compound; symmetry; functional; maximum ρλ over the transport axes [×10⁻¹⁶ Ω m²]
tetragonal Y₂Sc₂BiAs; P4/mcc, tetragonal; ML-DFT (r2SCAN); 40